Machine-learning estimates, not calculations

Cmcm Y₃Ge₄ (001)/Fm3̄m ScS (100) interface
functional: surrogate r²SCAN+rVV10
work of separation (WoS): 0.94 J m⁻²

Pm-3m Ti3AlC(111) on Cmcm TiSi2(010)
functional: surrogate r²SCAN+rVV10
work of separation (WoS): 4.3 J m⁻²

Fm3̄m Ag (110)/P4/mmm K₂PdCl₄ (100) interface
functional: surrogate r²SCAN+rVV10
remark: this method failed a lab check: work of separation
work of separation (WoS): 0.48 J m⁻²

P4/mmm K₂PtCl₄ (201)/P4₂/nmc HfO₂ (100) interface
functional: surrogate r²SCAN+rVV10
work of separation (WoS): 0.59 J m⁻²

Cmcm NiB (110)/P6₃/mmc AuSn (0001) interface
functional: surrogate r²SCAN+rVV10
work of separation (WoS): 2.63 J m⁻²

P6₃/mcm Ti₅Si₃ (101̄0)/Cmcm CaPtO₃ (110) interface
functional: surrogate r²SCAN+rVV10
remark: this method failed a lab check: work of separation
work of separation (WoS): 5.93 J m⁻²

Fddd BaAu2P4(011) on Imma Ca3GeO(110)
functional: surrogate r²SCAN+rVV10
work of separation (WoS): 1.9 J m⁻²

Pbcn Mo₂C (111)/Fdd2 Au₂O₃ (010) interface
functional: surrogate r²SCAN+rVV10
remark: this method failed a lab check: work of separation
work of separation (WoS): 4.85 J m⁻²